# Machine-learning estimates for known or invented materials

compound & space group & functional & Im ε$_{inter}$ at ħω = 1 eV \\
\hline
AgSnSb & C2 & ML-r2SCAN+rVV10 & 29 \\
tetragonal Sc4 Sn15 Y1 & P4/mmm & ML-DFT-r2SCAN & 50 \\
hexagonal Ag1 As2 Fe1 Sr2 & P$\bar{6}$m2 & ML-DFT-r2SCAN & 7 \\
tetragonal Cu1 V3 Zr2 & P4/mmm & ML-DFT-r2SCAN & 42 \\
monoclinic Ag10 Au6 Ga2 Pd1 Sc4 & P2$_1$/m & ML-DFT-r2SCAN & 41 \\
orthorhombic Al1 Rh3 Y3 & Cmcm & ML-DFT-r2SCAN & 36 \\
monoclinic Ge4 La15 Ni13 Sn1 & C2/m & ML-DFT-r2SCAN & 35 \\
rhombohedral N5 Sm3 Ta2 & R32 & ML-DFT-r2SCAN & 28 \\
CaCu7Zn5 & Imm2 & ML-DFT-r2SCAN & 46 \\
tetragonal Au4 Ni1 Rh1 & P4/mmm & ML-DFT-r2SCAN & 47 \\
tetragonal Cu6 P4 Ra1 & I4/mmm & ML-DFT-r2SCAN & 19 \\
rhombohedral Cu3 La2 Y2 & R$\bar{3}$m & ML-DFT-r2SCAN & 36 \\
Sr13La2Zn13Fe2Pt3 & C2/m & ML-DFT-r2SCAN & 33 \\
monoclinic Ge3 La1 Pd1 & P2/m & ML-DFT-r2SCAN & 28 \\
orthorhombic Ca1 Pd1 Sb1 & Pnma & ML-DFT-r2SCAN & 12 \\
ErTi2Pt9 & P4/mmm & ML-DFT-r2SCAN & 26 \\